Surrogate-model predictions

crystal; theory; remark; ideal work of separation [J m-2]
PdTe (10-11) [P63/mmc]/Sr3SiO (100) [Pnma] junction; ML-estimated r2SCAN+rVV10; this method failed a lab check: work of separation; 1.52
LaB6 (111) [Pm-3m]/Mg2GeO4 (111) [Fd-3m] junction; ML-estimated r2SCAN+rVV10; this method failed a lab check: work of separation; 1.94
Mo (111) [Im-3m]/RbLaO2 (10-14) [R-3m] junction; ML-estimated r2SCAN+rVV10; this method failed a lab check: work of separation; 1.28
Ac (111) [Fm-3m]/Pt (111) [Fm-3m] junction; ML-estimated r2SCAN+rVV10; -; 4.24
CaSnF6 (01-12) [R-3]/MgRh2O4 (111) [Fd-3m] junction; ML-estimated r2SCAN+rVV10; -; 0.9
TiRe (100) [Pm-3m]/Ag3Sn (021) [Pmmn] junction; ML-estimated r2SCAN+rVV10; -; 3.46
YNi2 (111) [Fd-3m]/CdF2 (111) [Fm-3m] junction; ML-estimated r2SCAN+rVV10; this method failed a lab check: work of separation; 2.22
TiGa3 (101) [I4/mmm]/CoF2 (101) [P42/mnm] junction; ML-estimated r2SCAN+rVV10; this method failed a lab check: work of separation; 1.34
I4/mmm TiAl3(101) on I-42m Zr3GeO8(101); ML-estimated r2SCAN+rVV10; this method failed a lab check: work of separation; 2.33
CaSb2O6 (11-20) [P-31m]/LuVO4 (110) [I41/amd] junction; ML-estimated r2SCAN+rVV10; -; 1.66
Ir (001) on top of LiCl (110) (rock salt type); ML-estimated r2SCAN+rVV10; this method failed a lab check: a work of adhesion's change between two substrates; 0.71
Co2MnGe (100) [Fm-3m]/Ir3Si4 (100) [Pnma] junction; ML-estimated r2SCAN+rVV10; -; 4.45